Machine-learning estimates for known or invented materials.

Formula & Space group & System & Theory & E$_{surf}$ [J/m²] \\
\hline
Nd$_3$RuO$_7$(013) & Amm2, no. 38 & - & ML-r²SCAN+rVV10 & 1.25 \\
MnCr$_5$RhPt(103) & P4mm, no. 99 & - & ML-r2SCAN meta-GGA & 2.11 \\
Au$_3$Co$_2$Ru$_3$(32$\bar{5}$1) & R$\bar{3}$m, no. 166 & - & ML-r2SCAN meta-GGA & 1.40 \\
Tl3Sn2Bi4 & I-4m2 & (103) surface & ML-r²SCAN+rVV10 & 0.45 \\